Estimated by a model fitted to DFT

[ML-HSE06 hybrid DFT] zinc-blende SiGe (F4̄3m, No. 216), defect pair of the carbon interstitial and the lithium interstitial (Cᵢ–Liᵢ), compositionally ordered alloy: binding energy (EF = Ev + Eg/2, positive = bound) = 0.66 eV
[surrogate HSE06 hybrid DFT] monoclinic HfO₂, Wᵢ diffusion, net charge +4: migration barrier = 2.64 eV
[ML-estimated HSE06 hybrid DFT] InGaZnO₄ (P2/m, No. 10), defect pair of the chromium interstitial and the nitrogen interstitial (Crᵢ–Nᵢ), compositionally ordered alloy: binding energy (Crᵢ¹⁺ + Nᵢ¹⁻ -> (Crᵢ–Nᵢ)⁰, positive = bound) = 1.35 eV
[ML-estimated HSE06 hybrid DFT] monoclinic ZrO2 (P21/c), As on Zr's site next to Ba on Zr's site (remark: shallow levels aren't counted): charge-state transition level (1-/1+) referenced to the VBM = 1.55 eV
[surrogate HSE06 hybrid DFT] hexagonal La₂O₃ (P3̄m1, No. 164), defect pair of an arsenic substitutional on oxygen and a beryllium substitutional on lanthanum (As_O–Be_La): binding energy (As_O⁵⁺ + Be_La¹⁻ -> (As_O–Be_La)⁴⁺, positive = bound) = 3.49 eV
[surrogate HSE06 hybrid DFT] low quartz (SiO₂), defect pair of a lithium substitutional on silicon and a missing oxygen atom (Li_Si–v_O) (remark: shallow levels aren't counted): charge-state transition level (1-/1+) referenced to the VBM = 2.63 eV
[ML-estimated HSE06 hybrid DFT] Ge, defect pair of substitutional boron and the nitrogen interstitial (B_Ge–Nᵢ) (remark: shallow levels aren't counted): charge-state transition level (1-/0) referenced to the VBM = 0.69 eV
[estimated HSE06 hybrid DFT] α-Al₂O₃ (R3̄c, No. 167), defect pair of a nitrogen substitutional on oxygen and a sodium substitutional on aluminum (N_O–Na_Al): binding energy (neutral pair from neutral constituents, positive = bound) = 2.51 eV
[ML-predicted r2SCAN meta-GGA] SiC (P63mc), Cu migration by the interstitial mechanism, 4H, charge +2: migration barrier = 1.34 eV
[ML-predicted HSE06 hybrid DFT] zircon-type HfSiO₄, defect pair of a cadmium substitutional on hafnium and a magnesium substitutional on silicon (Cd_Hf–Mg_Si) (remark: shallow levels aren't counted): charge-state transition level (4-/3-) referenced to the VBM = 2.8 eV
[ML-HSE06 hybrid DFT] rutile GeO₂ (P4₂/mnm, No. 136), defect pair of a selenium substitutional on oxygen and the vanadium interstitial: binding energy (neutral pair from neutral constituents, positive = bound) = 0.4 eV
[ML-predicted HSE06 hybrid DFT] h-BN (P63/mmc), S on N's site next to Ti on B's site (remark: shallow levels aren't counted): charge-state transition level (0/1+) referenced to the VBM = 3.04 eV
[ML-predicted HSE06 hybrid DFT] rhombohedral LaAlO₃ (R3̄c, No. 167), defect pair of a carbon substitutional on lanthanum and a nickel substitutional on aluminum (C_La–Ni_Al) (remark: shallow levels aren't counted): charge-state transition level (5-/4-) referenced to the VBM = 5.11 eV
[ML-estimated HSE06 hybrid DFT] GaAs, defect pair of antisite gallium on the arsenic sublattice and the vanadium interstitial: binding energy (Ga_As¹⁻ + vanadiumᵢ¹⁺ -> (Ga_As–vanadiumᵢ)⁰, positive = bound) = 1.55 eV
[estimated HSE06 hybrid DFT] GaN, defect pair of a sodium substitutional on gallium and a sodium substitutional on gallium (Na_Ga–Na_Ga): binding energy (Na_Ga²⁻ + Na_Ga¹⁻ -> (Na_Ga–Na_Ga)³⁻, positive = bound) = -0.4 eV
[ML-predicted HSE06 hybrid DFT] sinoite (Si₂N₂O), defect pair of a boron substitutional on silicon and a scandium substitutional on silicon (B_Si–Sc_Si): binding energy (B_Si¹⁺ + Sc_Si⁰ -> (B_Si–Sc_Si)¹⁺, positive = bound) = 1.23 eV
[ML-estimated HSE06 hybrid DFT] Si, defect pair of substitutional platinum and the vanadium interstitial (remark: shallow levels aren't counted): charge-state transition level (1-/0) referenced to the VBM = 0.9 eV
[ML-estimated r2SCAN meta-GGA] ZnSe, Taᵢ diffusion, doubly positive: migration barrier = 1.32 eV
[ML-predicted HSE06 hybrid DFT] beta-Ga2O3 (C2/m), N on O's site next to Sc on Ga's site: binding energy (N_O⁰ + Sc_Ga⁰ -> (N_O–Sc_Ga)⁰, positive = bound) = -0.35 eV
[ML-estimated HSE06 hybrid DFT] cubic ZnS, defect pair of a phosphorus substitutional on zinc and a missing sulfur atom (P_Zn–v_S): binding energy (p-type limit, EF = Ev, positive = bound) = -0.7 eV
[ML-predicted r2SCAN meta-GGA] ZnTe (F-43m), Zr migration by the interstitial mechanism, zinc-blende, charge +2: migration barrier = 1.45 eV
[ML-predicted HSE06 hybrid DFT] cubic Y₂O₃ (Ia3̄, No. 206), defect pair of a sodium substitutional on yttrium and interstitial oxygen (Na_Y–Oᵢ) (remark: shallow levels aren't counted): charge-state transition level (0/1+) under the CBM = 5.05 eV
[ML-estimated HSE06 hybrid DFT] InP, defect pair of a germanium substitutional on indium and a sulfur substitutional on phosphorus (Ge_In–S_P): binding energy (Ge_In¹⁺ + S_P¹⁺ -> (Ge_In–S_P)²⁺, positive = bound) = -0.57 eV
[ML-predicted r2SCAN meta-GGA] TiO2 (P42/mnm), vanadium migration by the interstitial mechanism, rutile, charge +3: migration barrier = 1.13 eV
[ML-HSE06 hybrid DFT] HfZrO₄ (Pc, No. 7), defect pair of a magnesium substitutional on hafnium and a phosphorus substitutional on oxygen (Mg_Hf–P_O), compositionally ordered alloy: binding energy (neutral pair from neutral constituents, positive = bound) = 4.68 eV
[ML-estimated r2SCAN meta-GGA] zinc-blende BAs, Hfᵢ diffusion, singly positive: migration barrier = 2.96 eV
[surrogate r2SCAN meta-GGA] Mo, vacancy-mediated indium diffusion on the molybdenum sublattice: migration barrier = 1.69 eV
[ML-predicted HSE06 hybrid DFT] CuAu-I ordered InGaAs₂, defect pair of a sulfur substitutional on arsenic and the fluorine interstitial (S_As–Fᵢ), compositionally ordered alloy: binding energy (n-type limit, EF = Ec, positive = bound) = 0.51 eV
[ML-predicted r2SCAN meta-GGA] BeO (P63mc), Fe migration by the vacancy mechanism, wurtzite, on Be's site, paired with a vacancy of Be, charge 0: migration barrier = 2.31 eV
[ML-estimated HSE06 hybrid DFT] 2H-WSe₂ (P6₃/mmc, No. 194), defect pair of a nitrogen substitutional on selenium and a tellurium substitutional on selenium (N_Se–Te_Se): binding energy (N_Se⁰ + Te_Se⁰ -> (N_Se–Te_Se)⁰, positive = bound) = 0.11 eV
[ML-predicted HSE06 hybrid DFT] AlN, defect pair of a boron substitutional on aluminum and the lithium interstitial (B_Al–Liᵢ) (remark: shallow levels aren't counted): charge-state transition level (1+/2+) under the CBM = 5.55 eV
[estimated HSE06 hybrid DFT] β-Si₃N₄, defect pair of the manganese interstitial and the oxygen interstitial (Mnᵢ–Oᵢ): binding energy (Mnᵢ¹⁺ + Oᵢ¹⁻ -> (Mnᵢ–Oᵢ)⁰, positive = bound) = 2.78 eV